Estimates from a network trained on simulations for known or invented materials:

Calculations on Sr3ZnSeO7 (I4mm) with ML-r²SCAN+U yield a mh* of 1.37 m_e.
With ML-r²SCAN+rVV10 with HSE06 band edges, we obtain for Co(0001) on M′-fergusonite-type YTaO₄(−111) an n-type Schottky barrier of 1.86 eV.
Calculations on Zr4Ti6Cu4Sn9O40 (P-1) with ML-r2SCAN yield an electronic part of the relative permittivity (εel) of 5.19.
With ML-r2SCAN, we obtain for LaSn₃/N-terminated diamond(100) an interface energy per unit area of 2.48 J/m².
With ML-r²SCAN+U, we obtain for triclinic AgCuPu₂O₈ (P-1, No. 2) a mh* of 3.4 m_e.
Calculations on amorphous Si53Ta31Y16 oxynitride with 23% N with ML-HSE06 (remark: a learned potential made the glass) yield a predicted bandgap energy with band tails included of 3.83 eV.
With ML-HSE06, we obtain for rhombohedral Na₄Pb₂Si₃O₁₂ (R-3c, No. 167) a predicted energy gap of 3.17 eV.
Calculations on PtIn2Se4 (I4/m) with ML-G0W0 with spin-orbit coupling yield a predicted energy gap of 1.91 eV.
Calculations on a neutral V_N center in monoclinic Ca₃CoN₄ (C2/m, No. 12) (under nitrogen-rich conditions) with ML-r2SCAN yield an energy of formation of 0.80 eV.
With ML-r²SCAN with hybrid band edges, we obtain for B₂O₃ deposited on SiGe (remark: a learned potential made the glass; this method failed a lab check) a CBM of B₂O₃ relative to SiGe of 4.17 eV.
Calculations on largely disordered Cd on ZrO₂, with 2 O/nm² at the interface with ML-r2SCAN (remark: a learned potential made the glass) yield a work per unit area to separate the interface without relaxation of 2.21 J/m².
With ML-RPBE, we obtain for the (100) tetragonal Y₃O₄ surface (I4/mmm, No. 139) an energy of hydrogen adsorption with the revised Perdew–Burke–Ernzerhof (RPBE) functional of -0.66 eV.